Machine-learning estimates, not calculations

ML-predicted HSE06 gives Te on N's site next to a vacancy of N in β-Si3N4 (P63/m) a binding energy (positive if they attract) (Te_N(0) + v_N(-1) → Te_N–v_N(-1)) of 2.77 eV.
ML-r2SCAN predicts that diffusion of interstitial iron in polar orthorhombic hafnium oxide (q=+3) has a migration barrier of 2.95 eV.
ML-estimated HSE06 predicts that substitutional phosphorus on the nitrogen site adjacent to substitutional hafnium on the aluminum site in 2H-aluminum nitride has a binding energy (positive if they attract) (Fermi level at mid-gap) of -0.03 eV.
estimated HSE06 gives substitutional silicon on the boron site adjacent to substitutional carbon on the nitrogen site in h-boron nitride (P6_3/mmc) a binding energy (positive if they attract) (Fermi level at the conduction band's bottom) of -0.38 eV.
surrogate r2SCAN gives diffusion of interstitial bismuth in rutile germanium dioxide (q=+5) a migration barrier of 2.12 eV.
ML-estimated HSE06 predicts that substitutional tin on the silicon site adjacent to substitutional silver on the silicon site in α-quartz silica has a binding energy (positive if they attract) (Ag_Si(0) + Sn_Si(0) → Ag_Si–Sn_Si(0)) of 0.48 eV.
ML-predicted HSE06 gives substitutional nitrogen on the oxygen site adjacent to substitutional molybdenum on the gallium site in monoclinic gallium oxide a binding energy (positive if they attract) (Mo_Ga(+2) + N_O(0) → Mo_Ga–N_O(+2)) of 1.14 eV.
ML-predicted HSE06 gives a vacant lanthanum site adjacent to substitutional lithium on the lanthanum site in hexagonal lanthanum oxide a binding energy (positive if they attract) (Li_La(-2) + v_La(-3) → Li_La–v_La(-5)) of -0.5 eV.
ML-predicted HSE06 gives Ni migration by the interstitial mechanism in Al2O3 (R-3c) (corundum, charge +1) a migration barrier of 2.02 eV.
ML-predicted HSE06 predicts that hydrogen at an interstitial site adjacent to substitutional boron on the hafnium site in hafnon (hafnium silicate) (remark: shallow levels aren't counted) has a transition level below conduction band (+2/+1) of 7.04 eV.
ML-predicted HSE06 gives potassium at an interstitial site adjacent to oxygen at a substitutional site in C (carbon) (Fd-3m) a binding energy (positive if they attract) (Fermi level at mid-gap) of 1.97 eV.
ML-predicted r2SCAN gives Be migration by the interstitial mechanism in AlAs (F-43m) (zinc-blende, charge +2) a migration barrier of 0.49 eV.
ML-estimated HSE06 predicts that substitutional magnesium on the gallium site adjacent to substitutional copper on the gallium site in zinc-blende gallium arsenide (F-43m) has a binding energy (positive if they attract) (Cu_Ga(0) + Mg_Ga(-1) → Cu_Ga–Mg_Ga(-1)) of 0.07 eV.
surrogate HSE06 predicts that palladium at a substitutional site adjacent to carbon at a substitutional site in diamond-cubic germanium (Fd-3m) (remark: shallow levels aren't counted) has a transition level above valence band (0/-1) of 0.47 eV.
ML-HSE06 gives substitutional yttrium on the hafnium site adjacent to substitutional beryllium on the zirconium site in HfZrO4 (HZO) (Pc) (chemically ordered alloy) a binding energy (positive if they attract) (Be_Zr(+1) + Y_Hf(0) → Be_Zr–Y_Hf(+1)) of 1.41 eV.
estimated HSE06 gives substitutional tin on the zirconium site adjacent to substitutional niobium on the zirconium site in monoclinic zirconia (remark: shallow levels aren't counted) a transition level above valence band (+1/0) of 3.86 eV.